A fitted model's guesses for real and hypothetical materials (not first-principles results).

Formula, Symmetry, Case, Method, Remark, Result
Cs2RbScF6, Fm-3m, -, ML-HSE06, -, electronic permittivity 2.1
Hf4Pb2C3, R-3m, -, ML-r2SCAN, -, plasma frequency 4.5 eV
MoO3(100) (molybdite type)–W(110) interface, -, -, ML-r2SCAN+rVV10 with HSE06 band edges, -, electron barrier 0.3 eV
Rb4TlLa3O8, R-3m, -, ML-HSE06, -, predicted band gap 2.7 eV
FeAl2GeP4, I-42m, temperature: 300, ML-r2SCAN, -, mean lattice thermal conductivity with one isotope of each element at 300 K by the Boltzmann equation in r2SCAN 44 W/(m K)
Ho2Pt2Pb, P4/mbm, -, ML-r2SCAN, -, resistivity at 300 K 25 μΩ cm
Fm-3m PbS(110) on Fm-3m CeO2(111), -, -, ML-r2SCAN+rVV10, this method failed a lab check, work of separation 0.5 J/m²
Rb2HgF4(001), I4/mmm, -, ML-r2SCAN, -, ionization potential 5.4 eV